Estimates, from a fitted model

For each compound: ML-estimated coefficient of thermal expansion [10⁻⁶/K]; ML-estimated average volume per atom [Å³ per atom]; ML-estimated Knoop hardness [HV]
P3<sub>2</sub>21 Cs<sub>10</sub>In<sub>6</sub>Sn is 35.8 51.5 80
ScCuGa is 14.5 16.42 618
MnGaBO<sub>4</sub> is 7.0 10.04 900
Ni<sub>44</sub>Fe<sub>6</sub>Co<sub>32</sub>Ga<sub>18</sub> is 12.9 11.58 250
Hf2Fe4Hg3Cl16O3 is 18.1 23.3 150
CeFeSe<sub>3</sub> is 14.3 22.6 240
Be<sub>2</sub>SbP<sub>3</sub>N<sub>8</sub> is 5.2 10.70 1500
GdSi<sub>2</sub>HO<sub>6</sub> is 8.9 11.48 788